Values estimated by a neural network for materials that may not exist (not calculations):

Q: What does ML-r²SCAN+rVV10 give for glassy Te21.3Pb18.1O60.6 (remark: a learned potential made the glass)?
A: The Young's modulus E is 30.5 GPa.

Task: estimate the ML-r²SCAN+rVV10 result for glassy yttrium-tantalum-selenium (22 at.% Y, 10 at.% Ta and 68 at.% Se) (remark: a learned potential made the glass).
Answer: Young's modulus E 40.9 GPa